# Values estimated by a neural network for known or invented materials

| Compound | Theory | Remark | Hole barrier from the first layer into the second [eV] |
|---|---|---|---|
| junction between Si0.375Ge0.625 and ZnS0.25Se0.75 (substrate: Ge(110)) | ML-HSE06+SOC | this method failed a lab check | 1.41 |
| junction between Zn0.5Cd0.5Se and Hg0.6875Zn0.25Cd0.0625Se (substrate: InAs0.3125P0.6875(110)) | ML-HSE06+SOC | this method failed a lab check | -0.47 |
| AlSb/In0.25Al0.75As on InP(001) | ML-HSE06+SOC | this method failed a lab check | 0.79 |
| junction between MgS0.9375Te0.0625 and AlAs0.75P0.25 (substrate: AlAs0.25P0.75(001)) | ML-HSE06+SOC | this method failed a lab check | -1.27 |
| junction between GaAs0.625Sb0.375 and In0.25Al0.75As0.8125Sb0.1875 (substrate: GaAs(001)) | ML-HSE06+SOC | this method failed a lab check | 0.52 |
| junction between Si0.53125Ge0.46875 and zinc sulfide (substrate: Ge(001)) | ML-HSE06+SOC | this method failed a lab check | 1.49 |
| junction between In0.875Ga0.125As0.25P0.75 and In0.25Al0.625Ga0.125As (substrate: InP(001)) | ML-HSE06+SOC | this method failed a lab check | -0.06 |
| junction between In0.125Ga0.875As0.5P0.5 and Al0.125Ga0.875As0.625Sb0.375 (substrate: InP(001)) | ML-HSE06+SOC | this method failed a lab check | -0.26 |
| junction between Zn0.25Cd0.75Se and In0.3125Al0.6875As0.75Sb0.25 (substrate: GaSb(001)) | ML-HSE06+SOC | this method failed a lab check | -0.85 |
| Cd0.875Mg0.125Te/MgSe0.3125Te0.6875 on InAs(110) | ML-HSE06+SOC | this method failed a lab check | 0.89 |
| In0.8125Ga0.1875P/Cd0.875Mg0.125S0.6875Se0.3125 on GaAs(001) | ML-HSE06+SOC | this method failed a lab check | 0.78 |
| junction between Al0.6875Ga0.3125N and In0.25Al0.5Ga0.25N (substrate: Al0.1875Ga0.8125N(0001)) | ML-HSE06+SOC | this method failed a lab check | -0.40 |